Machine-learning estimates, not calculations

ML-predicted HSE06 gives an extra N atom between lattice sites paired with Ca on the Hf sublattice at nearest-neighbour distance in monoclinic HfO2 in P21/c (remark: shallow levels aren't counted) a transition level above valence band (0/-1) of 2.5 eV.